Machine-learning estimates, not calculations

ML-estimated r2SCAN+rVV10 gives Pm-3m TiRe(100) on Pnma Cr3C(010) a work of separation of 6.6 J/m².
ML-estimated r2SCAN+rVV10 gives a Pd(110) [Fm3̄m]/NbFeSb(110) [F4̄3m] junction (remark: this method failed a lab check: work of separation) a work of separation of 3.6 J/m².
ML-estimated r2SCAN+rVV10 gives W(110) on Mo₂N(001) (remark: this method has passed no lab check, and failed one on pairs that react) a work of separation of 4.5 J/m².
ML-estimated r2SCAN+rVV10 predicts that a SrCu₂O₂(100) [I4₁/amd]/MgO₂H₂(0001) [P3̄m1] junction has a work of separation of 0.6 J/m².
ML-estimated r2SCAN+rVV10 predicts that a WC(101̄0) [P6̄m2]/MnPd(001) [P4/mmm] junction has a work of separation of 5.1 J/m².
ML-estimated r2SCAN+rVV10 gives Im-3m Fe(110) on Pm-3m BaSnO3(100) (remark: this method failed a lab check: work of separation) a work of separation of 1.9 J/m².
ML-estimated r2SCAN+rVV10 predicts that a CoAl(100) [Pm3̄m]/Mo₃Al₂C(100) [P4₁32] junction has a work of separation of 5.6 J/m².
ML-estimated r2SCAN+rVV10 gives a VTc(110) [Pm3̄m]/BaBiO₃(101̄) [C2/m] junction (remark: this method failed a lab check: work of separation) a work of separation of 3.7 J/m².
ML-estimated r2SCAN+rVV10 predicts that Fm-3m Al(100) on Imm2 Cu2GeTe3(010) has a work of separation of 1 J/m².
ML-estimated r2SCAN+rVV10 predicts that a TmIn₃(110) [Pm3̄m]/Lu₂SiO₅(201̄) [C2/c] junction (remark: this method failed a lab check: work of separation) has a work of separation of 1.3 J/m².
ML-estimated r2SCAN+rVV10 predicts that a Rh₂P(110) [Fm3̄m]/SrSnO₃(001) [Pnma] junction (remark: this method failed a lab check: work of separation) has a work of separation of 1.6 J/m².
ML-estimated r2SCAN+rVV10 predicts that Fd-3m YPt2(110) on Pm-3m Na3OCl(110) (remark: this method failed a lab check: work of separation) has a work of separation of 1.2 J/m².
ML-estimated r2SCAN+rVV10 predicts that an YAg(100) [Pm3̄m]/LiO(112̄0) [P6₃/mmc] junction (remark: this method failed a lab check: work of separation) has a work of separation of 6.8 J/m².
ML-estimated r2SCAN+rVV10 predicts that a ScB₁₂(111) [Fm3̄m]/LuRh₂(111) [Fd3̄m] junction has a work of separation of 5.7 J/m².
ML-estimated r2SCAN+rVV10 predicts that a CaMg₂As₂(101̄1) [P3̄m1]/CrN(100) [Fm3̄m] junction has a work of separation of 0.9 J/m².
ML-estimated r2SCAN+rVV10 gives a NiAs(101̄1) [P6₃/mmc]/Au(100) [Fm3̄m] junction a work of separation of 2.2 J/m².